Estimated by a model fitted to DFT

Calculations on SrHg(100) on a HfC(100) substrate with ML-estimated r2SCAN+rVV10 yield a work of separation W_sep of 1.44 J/m^2.
Calculations on Cs(110) on a LuRh2(111) substrate with ML-estimated r2SCAN+rVV10 yield a work of separation W_sep of 1.15 J/m^2.
With ML-estimated r2SCAN+rVV10, we obtain for CaCN2(01-12) on a SrSb2O6(10-12) substrate a work of separation W_sep of 1.03 J/m^2.
With ML-estimated r2SCAN+rVV10, we obtain for Y3TaO7(110) on a LuNbO4(22-1) substrate a work of separation W_sep of 2.88 J/m^2.
With ML-estimated r2SCAN+rVV10, we obtain for TaS2(0001) on a PtSi(011) substrate a work of separation W_sep of 1.32 J/m^2.
Calculations on TaS2(0001) on a MgTiO3(0001) substrate with ML-estimated r2SCAN+rVV10 (remark: this method failed a lab check: work of separation) yield a work of separation W_sep of 0.55 J/m^2.
Calculations on TmMg(100) on a ScB2(11-20) substrate with ML-estimated r2SCAN+rVV10 yield a work of separation W_sep of 3.22 J/m^2.
Calculations on TiGe2(111) on a VB2(10-12) substrate with ML-estimated r2SCAN+rVV10 yield a work of separation W_sep of 3.16 J/m^2.
With ML-estimated r2SCAN+rVV10, we obtain for HfH2(101) on a LaCd(100) substrate a work of separation W_sep of 1.69 J/m^2.
Calculations on WB(112) on a TiN(100) substrate with ML-estimated r2SCAN+rVV10 yield a work of separation W_sep of 2.61 J/m^2.
With ML-estimated r2SCAN+rVV10, we obtain for P63/mmc Co(10-10) on Pm-3m RbCaF3(110) (remark: this method failed a lab check: work of separation) a work of separation W_sep of 0.67 J/m^2.
With ML-estimated r2SCAN+rVV10, we obtain for CaMg2Bi2(0001) on a GaF3(0001) substrate a work of separation W_sep of 1.97 J/m^2.
With ML-estimated r2SCAN+rVV10, we obtain for Fd-3m NdMg2(111) on Fm-3m Au(111) a work of separation W_sep of 2.79 J/m^2.
With ML-estimated r2SCAN+rVV10, we obtain for P6/mmm CoSn(10-10) on C2/m Nb6C5(110) a work of separation W_sep of 3.49 J/m^2.
Calculations on HoAs(100) on a ZnAl2O4(100) substrate with ML-estimated r2SCAN+rVV10 (remark: this method failed a lab check: work of separation) yield a work of separation W_sep of 1.9 J/m^2.
With ML-estimated r2SCAN+rVV10, we obtain for AgGaS2(110) on a SmSI(0001) substrate a work of separation W_sep of 0.18 J/m^2.
With ML-estimated r2SCAN+rVV10, we obtain for YNi2(111) on a BaMg2Bi2(0001) substrate (remark: this method failed a lab check: work of separation) a work of separation W_sep of 2.09 J/m^2.
With ML-estimated r2SCAN+rVV10, we obtain for YB12(100) on a ZrB12(100) substrate a work of separation W_sep of 6.04 J/m^2.
With ML-estimated r2SCAN+rVV10, we obtain for Fm-3m YH2(110) on I4/mcm SrS2(001) (remark: this method failed a lab check: work of separation) a work of separation W_sep of 2.46 J/m^2.
With ML-estimated r2SCAN+rVV10, we obtain for Ru(0001) on a KNdS2(10-14) substrate (remark: this method failed a lab check: work of separation) a work of separation W_sep of 1.51 J/m^2.
With ML-estimated r2SCAN+rVV10, we obtain for MgTe2(100) on a Ba2HfS4(001) substrate a work of separation W_sep of 0.56 J/m^2.
With ML-estimated r2SCAN+rVV10, we obtain for Pd2Si(0001) on a Li2O(111) substrate (remark: this method failed a lab check: work of separation) a work of separation W_sep of 1.02 J/m^2.
With ML-estimated r2SCAN+rVV10, we obtain for YAg(111) on a cubic La(100) substrate a work of separation W_sep of 1.89 J/m^2.
Calculations on V3B2(201) on an Ag3PO4(110) substrate with ML-estimated r2SCAN+rVV10 (remark: this method failed a lab check: work of separation) yield a work of separation W_sep of 2.93 J/m^2.
Calculations on PtGe2(110) on a Rb2HgO2(101) substrate with ML-estimated r2SCAN+rVV10 (remark: this method failed a lab check: work of separation) yield a work of separation W_sep of 0.46 J/m^2.
With ML-estimated r2SCAN+rVV10, we obtain for Pd3Sn(100) on a ZrN(100) substrate a work of separation W_sep of 2.86 J/m^2.
With ML-estimated r2SCAN+rVV10, we obtain for I4/mcm Fe2B(211) on Pm-3m ErMg(100) a work of separation W_sep of 3.29 J/m^2.
Calculations on MgB2(10-11) on a NaMgAs(101) substrate with ML-estimated r2SCAN+rVV10 (remark: this method failed a lab check: work of separation) yield a work of separation W_sep of 0.81 J/m^2.
Calculations on Nb(110) on a Pd2B(101) substrate with ML-estimated r2SCAN+rVV10 yield a work of separation W_sep of 4.17 J/m^2.
Calculations on Sc5Ge3(0001) on a HfTe2(0001) substrate with ML-estimated r2SCAN+rVV10 yield a work of separation W_sep of 1.43 J/m^2.
Calculations on R-3m KTbS2(0001) on Fm-3m K2SnCl6(100) with ML-estimated r2SCAN+rVV10 yield a work of separation W_sep of 0.5 J/m^2.
Calculations on TaS3(10-2) on a NbP(001) substrate with ML-estimated r2SCAN+rVV10 yield a work of separation W_sep of 2.68 J/m^2.